Estimated by a model fitted to DFT

Crystal; Theory; Remark; Work of separation W_sep [J/m^2]
Dy(10-11) with a Nb(110) overlayer; ML-estimated r2SCAN+rVV10; -; 2.96
P4mm PbTiO3(100) on Pm-3m TlBr(110); ML-estimated r2SCAN+rVV10; -; 0.72
KCl(100) with a MgAg(100) overlayer; ML-estimated r2SCAN+rVV10; this method failed a lab check: work of separation; 0.26
CoGa3(001) with an IrO2(110) overlayer; ML-estimated r2SCAN+rVV10; -; 2.91
P-6m2 MoP(10-10) on P212121 Ag2SiO3(001); ML-estimated r2SCAN+rVV10; this method failed a lab check: work of separation; 1.74
KSmS2(10-14) with a Cu2CdGeTe4(110) overlayer; ML-estimated r2SCAN+rVV10; -; 0.47
BaAl2O4(10-10) with a BeF2(10-10) overlayer; ML-estimated r2SCAN+rVV10; -; 2.02
P63/mmc Zr2N2S(0001) on P-3m1 MgCl2(0001); ML-estimated r2SCAN+rVV10; -; 0.33
ZrNi3(10-11) with a Ru(10-10) overlayer; ML-estimated r2SCAN+rVV10; -; 5.13
Ti2AlN(10-10) with a Zr3Al3C5(0001) overlayer; ML-estimated r2SCAN+rVV10; -; 1.84
Fm-3m LaSb(100) on P4/mbm Mo3B2(110); ML-estimated r2SCAN+rVV10; -; 2.27
Pb(001) on trigonal boria-type B2O3(01−11); ML-estimated r2SCAN+rVV10; this method failed a lab check: a work of adhesion's change between two substrates; 0.26
YbPd(110) with a VN(100) overlayer; ML-estimated r2SCAN+rVV10; -; 1.81
Ni(100) with a NbSi2(0001) overlayer; ML-estimated r2SCAN+rVV10; -; 4.99
LaZn(110) with an YB2(10-11) overlayer; ML-estimated r2SCAN+rVV10; -; 2.13
BaNiO3(10-10) with an AgAlTe2(110) overlayer; ML-estimated r2SCAN+rVV10; -; 0.33
LaSeF(10-12) with a LaCu2(0001) overlayer; ML-estimated r2SCAN+rVV10; this method failed a lab check: work of separation; 1.26
SrZn2P2(0001) with a CuAl(001) overlayer; ML-estimated r2SCAN+rVV10; this method failed a lab check: work of separation; 1.63
Nb3B2(110) with a ZrB2(10-11) overlayer; ML-estimated r2SCAN+rVV10; -; 4.5
Nb(110) with a Sn(110) overlayer; ML-estimated r2SCAN+rVV10; -; 2.8
Pt2B(0001) with a Ti(0001) overlayer; ML-estimated r2SCAN+rVV10; -; 5.87
Pm-3m TiTc(100) on Cmc21 MoP2(010); ML-estimated r2SCAN+rVV10; -; 4.45
AgBr(100) with a β-W(100) overlayer; ML-estimated r2SCAN+rVV10; this method failed a lab check: work of separation; 2.1
Ti3Al(0001) with a Ni3S2(10-11) overlayer; ML-estimated r2SCAN+rVV10; -; 3.42
P-6m2 WC(11-20) on F-43m NiMnSb(111); ML-estimated r2SCAN+rVV10; -; 3.82
Pm-3m Cu3Au(110) on Fd-3m YPt2(110); ML-estimated r2SCAN+rVV10; -; 3.62
P-6m2 WC(10-11) on R-3m B13C2(01-12); ML-estimated r2SCAN+rVV10; -; 4.63
Na2HgO2(001) with a BAs(100) overlayer; ML-estimated r2SCAN+rVV10; -; 2.56
Ca(001) on MnP-type NiSi(111); ML-estimated r2SCAN+rVV10; this method has passed no lab check, and failed one on pairs that react; 2.35
Nb5N6(0001) with a HoTl(110) overlayer; ML-estimated r2SCAN+rVV10; -; 2.53
Bi2Te2Se(0001) with a Nb5Te4(110) overlayer; ML-estimated r2SCAN+rVV10; this method failed a lab check: work of separation; 0.29
TlBiS2(0001) with a Be(0001) overlayer; ML-estimated r2SCAN+rVV10; this method failed a lab check: work of separation; 0.41